Surrogate-model predictions

We ran estimated HSE06 on Zn substituting for Ga paired with interstitial Fe in wurtzite GaN and found that its binding energy (positive if they attract) (Zn_Ga(-1) + Fe_i(+1) → Zn_Ga–Fe_i(0)) is 0.87 eV. We ran ML-HSE06 on a Cl_C substitution paired with chlorine on the carbon site in 3C-SiC (remark: shallow levels aren't counted) and found that its +6/+4 transition level relative to the CBM (downward) is 1.97 eV. We ran estimated HSE06 on a complex of a Sb_Zr substitution and a Si vacancy in zircon (ZrSiO4) and found that its binding energy of the neutral pair is 3.26 eV. When S occupying one O site as a nearest neighbour of Te occupying one O site in θ-Al2O3 is calculated with ML-predicted HSE06, the binding energy of the pair in charge state +1 is 0.74 eV. We ran ML-HSE06 on Al on Ge's site next to interstitial K in diamond-cubic Ge (Fd-3m) and found that its energy released by the reaction Al_Ge(-1) + K_i(+1) → Al_Ge–K_i(0) is 0.41 eV. When the Zn-on-Si substitution next to substitutional Ge on the Si site in alpha-quartz SiO2 (P3221) is calculated with surrogate HSE06 (remark: shallow levels aren't counted), the thermodynamic +1/0 level above the valence band is 0.51 eV. We ran ML-predicted HSE06 on the N_O-Se_O pair in monoclinic HfO2 and found that its fixed-charge binding energy for N_O(+1) + Se_O(+2) → N_O–Se_O(+3) is 2.03 eV. When a complex of Ag replacing a Si atom and S on the Si site in silicon is calculated with estimated HSE06 (remark: shallow levels aren't counted), the thermodynamic charge transition level (+2/+1) from the valence band is 0.02 eV.